# Properties predicted by machine learning for known or invented materials (not first-principles results)

[ML-vdW-DF-cx] ScBiS3 [No. 148]: E_f = -1.15 eV/atom
[ML-r2SCAN] TiZnLiSb(110) surface [No. 216]: surface energy σ = 0.61 J/m2
[ML-r²SCAN with HSE06 band edges] Ni on 4H-SiC(000-1) (remark: this method failed a lab check): n-type Schottky barrier = 1.30 eV
[ML-r2SCAN] Zn2BN2Cl [No. 62], T = 300 K: lattice contribution to thermal conductivity in the isotopically pure limit = 2.38 W/m·K
[ML-r2SCAN] Mo3Zr electrode on a-ZrO2 (remark: a learned potential made the glass): unrelaxed work of adhesion = 3.36 J/m2
[ML-r2SCAN] Ba3In2Ga4 [No. 156]: plasma frequency = 2.38 eV
[ML-r²SCAN+rVV10] Y6Pt2S(10-1) surface [No. 14]: surface energy σ = 1.21 J/m2
[ML-r²SCAN with HSE06's shift] amorphous Si69Al26Co5 oxide (remark: a learned potential made the glass; this method failed a lab check): predicted Tauc-plot optical bandgap = 5.40 eV